1. Nd6Bi9Sb5O35 (P4/m): ML-r²SCAN G-modulus 60 GPa
2. Ag₂KRb₃Sb₂ (Pm, monoclinic): ML-r²SCAN+rVV10 G-modulus 8.9 GPa
3. TaHfY₁₁Ge₁₀B₂ (R3m, rhombohedral): ML-r²SCAN G-modulus 62 GPa
4. AlNb₃As₃P₃O₂₄ (R3, rhombohedral): ML-r²SCAN G-modulus 43.4 GPa
5. W₁₇Ta₅Ge₂ (P4mm, tetragonal): ML-r²SCAN G-modulus 136 GPa
6. AuPt₃Cu₂Ga₄Ba₈ (C2/m, monoclinic): ML-r²SCAN G-modulus 11.8 GPa
7. Hf2Ru3Pt3 (Pmmm): ML-r²SCAN G-modulus 137 GPa
8. Nb₃AsS₃ (P6₃/m, hexagonal): ML-r²SCAN+rVV10 G-modulus 55 GPa
9. Sn₂AuPtSr (P4/nmm, tetragonal): ML-r²SCAN G-modulus 23.1 GPa
10. ZnCo₃In₂ (P6₃/mmc, hexagonal): ML-r²SCAN G-modulus 50 GPa
11. BaSr₂As₄O₁₄ (Pnnm, orthorhombic): ML-r²SCAN+U G-modulus 24.9 GPa
12. Ga₂Bi₃Mo₃ (Cmcm, orthorhombic): ML-r²SCAN G-modulus 26.3 GPa